Surrogate-model predictions

compound; symmetry; system; theory; result
diamond (C); -; interstitial Cl beside S in place of one C atom; ML-estimated HSE06; binding energy of the +2 complex -0.05 eV
3C-GaP; -; Cd on Ga's site next to Se on P's site; ML-HSE06; binding energy (attraction positive) for Cd_Ga(-1) + Se_P(+1) → Cd_Ga–Se_P(0) 0.58 eV
monoclinic HfO2; -; Al on Hf's site next to interstitial Cu; surrogate HSE06; binding energy in the neutral charge state 5.22 eV
hexagonal La2O3; -; complex of a B_La substitution and phosphorus on the lanthanum site; ML-estimated HSE06; binding energy in the neutral charge state 0.96 eV
wurtzite GaN; -; Y_Ga-Ga_i complex; surrogate HSE06; binding energy for Y_Ga(0) + Ga_i(+1) → Y_Ga–Ga_i(+1) 0.36 eV
wurtzite AlN; -; nearest-neighbour pair of Ta on the Al sublattice and a single Si atom replacing Al; ML-estimated HSE06; energy released by the reaction Si_Al(+1) + Ta_Al(+2) → Si_Al–Ta_Al(+3) -1.03 eV
bulk 2H-WS2; -; extra Li atom between lattice sites adjacent to one F atom in place of a host S atom; ML-predicted HSE06; association energy for F_S(+1) + Li_i(+1) → F_S–Li_i(+2) -0.42 eV
zinc-blende GaAs; -; Cu on Ga's site next to Ti on Ga's site; ML-estimated HSE06; binding energy (attraction positive) for Cu_Ga(-2) + Ti_Ga(+1) → Cu_Ga–Ti_Ga(-1) 0.66 eV
3C-SiC; F-43m; Au_Si substitution next to calcium on the carbon site; ML-predicted HSE06; binding energy of the -2 complex 2 eV
bixbyite Sc2O3; -; 1NN complex of the C-on-O substitution with C on the O sublattice; estimated HSE06; stabilization energy of the pair in C_O(+1) + C_O(+1) → C_O–C_O(+2) 5.7 eV
θ-Al2O3; C2/m; complex of B in place of one Al atom and a Se atom occupying an O site; surrogate HSE06; binding energy evaluated at the valence band's top 1.31 eV
quartz (SiO2); P3221; 1NN complex of the Br-on-O substitution with Y occupying one Si site; estimated HSE06; binding energy for Br_O(+1) + Y_Si(0) → Br_O–Y_Si(+1) 1.72 eV